Output of a DFT surrogate (not calculations):

crystal	symmetry	case	method	remark	result
P6_3/mmc Hf(0001) covered by Im-3m Li(100)	-	-	ML-r2SCAN+rVV10	this method failed a lab check	work of separation W_sep 1.8 J m-2
Zr3Ta2Ni	P4/mmm	-	ML-r2SCAN meta-GGA	-	E_f 0.0 eV/atom
Al3CaSi2	P-3m1	-	ML-r2SCAN meta-GGA	-	E_f -0.2 eV/atom
Pd3Tl5Ca2F15	P4bm	-	ML-r2SCAN meta-GGA	-	electronic contribution to the dielectric constant from r2SCAN 3.3
YOCl (yttrium oxychloride)	R-3m	aluminum-for-yttrium substitution (Al_{Y})	ML-HSE06 hybrid DFT	further charges may be stable	charge-state transition level (0/1−) referenced to the VBM 5.5 eV
Ca3Ti21Zn18Ge4Pd2	C2	-	ML-r2SCAN meta-GGA	-	Drude plasma frequency 1.4 eV
Cd2Cu2MnZr2	I4/mmm	(001) surface	ML-r2SCAN meta-GGA	-	surface formation energy 0.9 J m-2
Hf3GaRe4Si5Pt5	Cmce	(110) surface	ML-r2SCAN meta-GGA	-	surface formation energy 2.1 J m-2
ordered Al0.875Ga0.125P	F-43m	for T = 300 K	ML-r2SCAN+rVV10	-	k_L (no isotope scattering) 55 W/(m·K)
SrMgZn2Ru3S10	Cmce	-	ML-r2SCAN meta-GGA	-	directionally averaged lattice thermal conductivity κ_l at 300 K for a monoisotopic composition (Peierls–Boltzmann equation, r2SCAN) 2.0 W/(m·K)
NiCeTeO6	C2	-	ML-r2SCAN+U	-	E_f -2.0 eV/atom
SrSeO3 (strontium selenite)	R3m	(11-20) surface	ML-r2SCAN meta-GGA	-	ionisation energy 5.9 eV
Ti-terminated Ti5Si3(10−11) (Mn5Si3 type)–Ti(0001) interface	-	-	ML-r2SCAN+rVV10	this method failed a lab check	work of separation W_sep 4.0 J m-2
ordered Na0.5Li1.5RuO3	C2/m	-	ML-DFT (PBEsol)	-	E_f -1.6 eV/atom
BiHfZr2	P4_2/mmc	(001) surface	ML-DFT-LDA	-	work function 3.7 eV
AlAg2BO4	I-4	-	ML-r2SCAN meta-GGA	-	electronic contribution to the dielectric constant from r2SCAN 4.2